Surrogate-model predictions for real and hypothetical materials (not simulated directly)

compound & method & remark & static dielectric constant \\
\hline
a-Mg$_{0.23}$B$_{0.36}$S$_{0.41}$ & ML-r2SCAN meta-GGA & a learned potential made the glass & 9.1 \\
amorphous Sb88Zn12 oxynitride with 46% N & ML-r2SCAN meta-GGA & a learned potential made the glass & 23.6 \\
a-Ga$_{0.85}$Sn$_{0.15}$O$_{1.575}$ & ML-r2SCAN meta-GGA & a learned potential made the glass & 11.9 \\
a-Nb$_{0.53}$Hf$_{0.2}$Se$_{0.27}$ & ML-r2SCAN meta-GGA & a learned potential made the glass & 18.3 \\